BaTiO3/Ba0.5Pb0.5TiO3 on Ba0.5Ca0.5Hf0.75Ge0.25O3(001) by an ML model of a dielectric-dependent hybrid + spin-orbit coupling (remark: this method failed a lab check) → VBO (first layer relative to the second layer) -0.52 eV
β-Al0.5In0.25Ga1.25O3/β-(AlxGa1−x)2O3 (x = 0.625) heterojunction on β-Ga2O3(001) by an ML model of a dielectric-dependent hybrid + spin-orbit coupling (remark: this method failed a lab check) → VBO (first layer relative to the second layer) 0.25 eV
β-Al0.75In0.5Ga0.75O3/β-Ga2O3 heterojunction on β-Al0.5In0.25Ga1.25O3(−201) by an ML model of a dielectric-dependent hybrid + spin-orbit coupling (remark: this method failed a lab check) → VBO (first layer relative to the second layer) 0.27 eV
La0.5Bi0.5Al0.75In0.25O3/BaxSr1−xTiO3 (x = 0.5) heterojunction on SrHfO3(001) by an ML model of a dielectric-dependent hybrid + spin-orbit coupling (remark: this method failed a lab check) → VBO (first layer relative to the second layer) -0.09 eV
β-AlGaO3/β-Ga2O3 heterojunction on β-AlScO3(010) by an ML model of a dielectric-dependent hybrid + spin-orbit coupling (remark: this method failed a lab check) → VBO (first layer relative to the second layer) -0.01 eV
SrSnxTi1−xO3 (x = 0.75)/KTaxNb1−xO3 (x = 0.5) heterojunction on SrTiO3(001) by an ML model of a dielectric-dependent hybrid + spin-orbit coupling (remark: this method failed a lab check) → VBO (first layer relative to the second layer) -0.27 eV
AgTaO3/CaHfO3 heterojunction on LaGaO3(001) by an ML model of a dielectric-dependent hybrid + spin-orbit coupling (remark: this method failed a lab check) → VBO (first layer relative to the second layer) 0.97 eV
KTaO3/CaZrxTi1−xO3 (x = 0.5) heterojunction on LSAT(001) by an ML model of a dielectric-dependent hybrid + spin-orbit coupling (remark: this method failed a lab check) → VBO (first layer relative to the second layer) -0.04 eV
BiInO3/SrSnO3 heterojunction on BaZrO3(001) by an ML model of a dielectric-dependent hybrid + spin-orbit coupling (remark: this method failed a lab check) → VBO (first layer relative to the second layer) 1.18 eV
β-Ga2O3/β-(AlxGa1−x)2O3 (x = 0.75) heterojunction on β-Al0.75Ga1.25O3(−201) by an ML model of a dielectric-dependent hybrid + spin-orbit coupling (remark: this method failed a lab check) → VBO (first layer relative to the second layer) 0.41 eV
BiAl0.5Lu0.5O3/Sr0.5Pb0.5Sn0.75Ge0.25O3 on SrTiO3(001) by an ML model of a dielectric-dependent hybrid + spin-orbit coupling (remark: this method failed a lab check) → VBO (first layer relative to the second layer) 0.19 eV
β-Al0.75In0.25GaO3/β-AlGaO3 on β-Al2O3(−201) by an ML model of a dielectric-dependent hybrid + spin-orbit coupling (remark: this method failed a lab check) → VBO (first layer relative to the second layer) 0.34 eV
BaSnO3/BaxCa1−xSnO3 (x = 0.5) heterojunction on PrScO3(001) by an ML model of a dielectric-dependent hybrid + spin-orbit coupling (remark: this method failed a lab check) → VBO (first layer relative to the second layer) 0.08 eV
PbTixGe1−xO3 (x = 0.25)/NaSbO3 heterojunction on KTaO3(001) by an ML model of a dielectric-dependent hybrid + spin-orbit coupling (remark: this method failed a lab check) → VBO (first layer relative to the second layer) 1.50 eV
BaTixGe1−xO3 (x = 0.5)/NaSbO3 heterojunction on LSAT(001) by an ML model of a dielectric-dependent hybrid + spin-orbit coupling (remark: this method failed a lab check) → VBO (first layer relative to the second layer) 1.00 eV
BiGaO3/BaxSr1−xTiO3 (x = 0.5) heterojunction on BaSn0.5Ti0.5O3(001) by an ML model of a dielectric-dependent hybrid + spin-orbit coupling (remark: this method failed a lab check) → VBO (first layer relative to the second layer) 0.47 eV
KTaO3/AgTaO3 on NdScO3(001) by an ML model of a dielectric-dependent hybrid + spin-orbit coupling (remark: this method failed a lab check) → VBO (first layer relative to the second layer) -0.61 eV
β-Y2O3/β-Al0.25Ga1.75O3 on β-Al0.25Ga1.75O3(001) by an ML model of a dielectric-dependent hybrid + spin-orbit coupling (remark: this method failed a lab check) → VBO (first layer relative to the second layer) 0.01 eV
β-In0.25Ga1.75O3/β-Al0.25In0.25Ga1.5O3 on β-Al0.25Ga1.75O3(010) by an ML model of a dielectric-dependent hybrid + spin-orbit coupling (remark: this method failed a lab check) → VBO (first layer relative to the second layer) -0.04 eV
BaxSr1−xZrO3 (x = 0.5)/SrSnO3 heterojunction on Sr0.5Pb0.5TiO3(001) by an ML model of a dielectric-dependent hybrid + spin-orbit coupling (remark: this method failed a lab check) → VBO (first layer relative to the second layer) 0.35 eV
PbHfO3/BiScO3 heterojunction on PrScO3(001) by an ML model of a dielectric-dependent hybrid + spin-orbit coupling (remark: this method failed a lab check) → VBO (first layer relative to the second layer) 0.08 eV
LaScO3/YGaxLu1−xO3 (x = 0.25) heterojunction on BaHf0.25Ge0.75O3(001) by an ML model of a dielectric-dependent hybrid + spin-orbit coupling (remark: this method failed a lab check) → VBO (first layer relative to the second layer) -0.34 eV
CaSnxTi1−xO3 (x = 0.25)/KNbO3 heterojunction on KTa0.25Nb0.75O3(001) by an ML model of a dielectric-dependent hybrid + spin-orbit coupling (remark: this method failed a lab check) → VBO (first layer relative to the second layer) -0.25 eV
β-Ga2O3/β-(AlxGa1−x)2O3 (x = 0.125) heterojunction on β-Al0.5In0.5GaO3(001) by an ML model of a dielectric-dependent hybrid + spin-orbit coupling (remark: this method failed a lab check) → VBO (first layer relative to the second layer) 0.00 eV